Output of a DFT surrogate for real and hypothetical materials (not first-principles results)

compound	space group	case	method	remark	result
K2PO3F	Pnma	-	ML-DFT-HSE06	-	electronic dielectric constant 2.13
Au5Pd9In2Zr6La12	P63/mmc	-	ML-DFT-PBEsol	-	incompressibility 82 GPa
aluminum nitride (AlN)	P63mc	C substituting for N	ML-r2SCAN with HSE06 band edges	further charges may be stable	(0/1−) defect level above the top of the valence band 1.84 eV
non-crystalline IGTO (Ga:In:Sn = 46:28:26)	-	-	ML-DFT-r2SCAN	a learned potential made the glass	zero-frequency dielectric constant 13.9
rubidium lanthanum bismuth selenide (Rb3La2BiSe6)	C2/m	-	ML-r2SCAN+rVV10	-	formation enthalpy -1.70 eV/atom
lanthanum copper gallium selenide (La2CuGaSe5)	Cmc21	Co substituting for Cu	ML-r2SCAN+rVV10 with HSE06 band edges	further charges may be stable	(1+/0) defect level above the top of the valence band 0.95 eV
Pnma NiGe(001) on R-3m NaInSe2(10-14)	-	-	ML-r2SCAN+rVV10 with HSE06 band edges	this method failed a lab check	Φ_Bn 0.15 eV
BaZrO3(100) deposited on CaSe(100)	-	-	ML-r2SCAN+rVV10	this method failed a lab check	separation work 1.20 J/m2